LiV2C21S4 [P1] / ML-DFT-r2SCAN / bulk modulus K 95 GPa
Mg6 Pa8 Pd3 Ti4 Zn3 [Amm2] / ML-DFT-r2SCAN / bulk modulus K 85 GPa
YRu2AgSi (yttrium ruthenium silver silicide) [I4mm] / ML-DFT-r2SCAN / bulk modulus K 138 GPa
BiTiNbO6 [P1] / ML-r2SCAN+U / bulk modulus K 113 GPa